Rough figures, taken from calculations and perturbed at random.

In the approximate r2SCAN+rVV10 with HSE06 band edges description of R-3m NaHF2(11-20) on top of Fm-3m BaO(100), the conduction offset (film less substrate) is about 0.3 eV.
System: the C–C complex (C_B–C_B) in c-boron nitride; functional: approximate HSE; binding energy (positive if they attract) (between neutral defects): about 1.82 eV.
[approximate r²SCAN] The transition level above valence band (+2/+1) for an oxygen divacancy (V_O–V_O) in hafnium oxide (Pca2_1, #29) is about 2.82 eV.
For a system consisting of a Σ5(210) grain boundary in Rh with P in hole 1, the approximate r²SCAN segregation energy per defect is about -2.57 eV.
According to approximate r2SCAN with hybrid band edges, the hole barrier for an a-Lu0.5Sr0.5O0.91N0.23 gate dielectric on 4H-SiC (remark: a learned potential made the glass) equals about -0.16 eV.
For the Se–O complex (Se_S–O_S) in 2H-molybdenum disulfide, the approximate HSE binding energy (positive if they attract) (between neutral defects) is about 0.33 eV.
This section concerns the a-ZrO2/Co3Fe interface (remark: a learned potential made the glass), whose unrelaxed work of separation in approximate r²SCAN is about 1.93 J/m².
Method: approximate HSE; property: top of the highest hop in which the guest moves; structure: the Sb–vacancy pair moving on the Ge sublattice in germanium (Fd-3m, #227, diamond-cubic, charge state -2, unpaired electrons: 1) (remark: At the lowest form or the saddle a carrier is only weakly bound, and spreads over much of the supercell; The program warned of excitonic_instability at the lowest form or on the highest hop, so an electronic state may not be the lowest); value: 0.1 eV.
For the lowest energy found relative to the nearest pair (charge -3, 4.94 Å apart) for the vacancy–F complex (V_Hf–F_O) in hafnium oxide (Pca2_1, #29) (remark: F_O–v_Hf can rearrange into a lower defect), the approximate r²SCAN value is 1.06 eV.
The short answer is that the approximate r²SCAN binding energy (positive if they attract) (Be_Ga(-1) + v_O(+2) → Be_Ga–v_O(+1)) for the vacancy–Be complex (V_O–Be_Ga) in β-gallium oxide is about 1.95 eV.
According to approximate r²SCAN, the vacancy formation energy for the Ti–vacancy pair moving on the Ir sublattice in iridium (Fm-3m, #225, fcc) equals about 1.5 eV.
Applied to the vacancy–Al complex (V_Sc–Al_Sc) in cubic scandium oxide, approximate r²SCAN gives the metastable transition level above valence band (-2/-3) as 1.67 eV.
